a-Sc–Si–O (19.8 at.% Sc, 16.8 at.% Si and 63.4 at.% O); ML-r²SCAN+rVV10 (remark: a learned potential made the glass); formation energy: -3.38 eV/atom
amorphous Ge84Si16 oxide; ML-r²SCAN+rVV10 (remark: a learned potential made the glass); formation energy: -1.92 eV/atom
non-crystalline C0.54Hf0.36Ni0.1; ML-DFT-r2SCAN (remark: a learned potential made the glass); formation energy: -0.44 eV/atom
non-crystalline C0.49Hf0.28O0.13N0.1 (density 2.955 g/cm³); ML-r²SCAN+rVV10 (remark: a learned potential made the glass); formation energy: -0.78 eV/atom
non-crystalline Sb0.49Se0.4S0.11; ML-r²SCAN+rVV10 (remark: a learned potential made the glass); formation energy: -0.13 eV/atom
non-crystalline Sb0.36Ge0.24Se0.22S0.18; ML-r²SCAN+rVV10 (remark: a learned potential made the glass); formation energy: -0.07 eV/atom
non-crystalline La0.51S0.32Ge0.17; ML-r²SCAN+rVV10 (remark: a learned potential made the glass); formation energy: -1.55 eV/atom
non-crystalline B0.55La0.45Ox; ML-r²SCAN+rVV10 (remark: a learned potential made the glass); formation energy: -3.21 eV/atom
non-crystalline Te0.65Ge0.23Sb0.12; ML-r²SCAN+rVV10 (remark: a learned potential made the glass); formation energy: 0.05 eV/atom
non-crystalline Si0.47H0.38N0.09Cu0.06 (density 2.081 g/cm³); ML-r²SCAN+rVV10 (remark: a learned potential made the glass); formation energy: -0.02 eV/atom
non-crystalline S0.35Ge0.31Te0.2Sb0.14; ML-r²SCAN+rVV10 (remark: a learned potential made the glass); formation energy: -0.10 eV/atom
a-Zr0.48Ti0.47B0.05; ML-DFT-r2SCAN (remark: a learned potential made the glass); formation energy: 0.09 eV/atom
non-crystalline Hf0.43Al0.38Ta0.19O1.9; ML-r²SCAN+rVV10 (remark: a learned potential made the glass); formation energy: -3.41 eV/atom
amorphous Hf54Ge28Pd11Ga7 oxide; ML-r²SCAN+rVV10 (remark: a learned potential made the glass); formation energy: -2.82 eV/atom
non-crystalline H0.46Ti0.19Ca0.18O0.17 (density 2.054 g/cm³); ML-r²SCAN+rVV10 (remark: a learned potential made the glass); formation energy: -1.35 eV/atom
amorphous Al89H11 at 2.199 g/cm³; ML-r²SCAN+rVV10 (remark: a learned potential made the glass); formation energy: 0.10 eV/atom
non-crystalline Te-Ga (25 at.% Ga, balance Te); ML-r²SCAN+rVV10 (remark: a learned potential made the glass); formation energy: -0.14 eV/atom
non-crystalline Ti0.53Sn0.36Pb0.11O1.89; ML-r²SCAN+rVV10 (remark: a learned potential made the glass); formation energy: -2.63 eV/atom
non-crystalline Te0.33Sn0.32Sb0.19Si0.16; ML-r²SCAN+rVV10 (remark: a learned potential made the glass); formation energy: 0.04 eV/atom
amorphous Co85Hf15 oxide; ML-r²SCAN+rVV10 (remark: a learned potential made the glass); formation energy: -2.01 eV/atom
non-crystalline Sn0.52Mg0.48O1.52; ML-r²SCAN+rVV10 (remark: a learned potential made the glass); formation energy: -2.21 eV/atom
non-crystalline Al0.64Hf0.26Ti0.1O1.68; ML-r²SCAN+rVV10 (remark: a learned potential made the glass); formation energy: -3.38 eV/atom
non-crystalline Hf0.79Zr0.1Al0.08Si0.03O1.96; ML-r²SCAN+rVV10 (remark: a learned potential made the glass); formation energy: -3.67 eV/atom
non-crystalline C0.81Hf0.1Si0.09; ML-DFT-r2SCAN (remark: a learned potential made the glass); formation energy: 0.18 eV/atom
non-crystalline boron-hydrogen (81 at.% B and 19 at.% H, density 2.182 g/cm³); ML-r²SCAN+rVV10 (remark: a learned potential made the glass); formation energy: 0.16 eV/atom
amorphous In68Ni26Se6 oxide; ML-r²SCAN+rVV10 (remark: a learned potential made the glass); formation energy: -1.73 eV/atom
non-crystalline Si0.45B0.29Al0.26O1.72; ML-r²SCAN+rVV10 (remark: a learned potential made the glass); formation energy: -2.88 eV/atom
non-crystalline Sb0.61Te0.25Si0.11Ge0.03; ML-r²SCAN+rVV10 (remark: a learned potential made the glass); formation energy: 0.09 eV/atom
non-crystalline Zr0.65N0.2Ta0.09W0.06; ML-DFT-r2SCAN (remark: a learned potential made the glass); formation energy: -0.54 eV/atom
non-crystalline ZnInGaOx (Zn:In:Ga = 47:36:17); ML-r²SCAN+rVV10 (remark: a learned potential made the glass); formation energy: -1.71 eV/atom
amorphous W17As20Se34Te29; ML-r²SCAN+rVV10 (remark: a learned potential made the glass); formation energy: -0.15 eV/atom
non-crystalline aluminum boron silicon oxynitride (Al0.72B0.15Si0.13O0.9N0.443); ML-r²SCAN+rVV10 (remark: a learned potential made the glass); formation energy: -2.42 eV/atom